Properties predicted by machine learning for possibly hypothetical materials (not first-principles results)

crystal & functional & remark & shift in threshold voltage [V] \\
\hline
amorphous SiO2–HfO2 dielectric stack incorporating a layer of Ag–Mg–O with cation fractions of 75% Ag and 25% Mg & ML-r2SCAN & a learned potential made the glass; this method failed a lab check; the HfO2 is largely crystalline & -0.859 \\
amorphous SiO2–HfO2 dielectric stack incorporating a layer of Sn–Ba–O with cation fractions of 75% Sn and 25% Ba & ML-r2SCAN & a learned potential made the glass; this method failed a lab check; the HfO2 is largely crystalline & -0.442 \\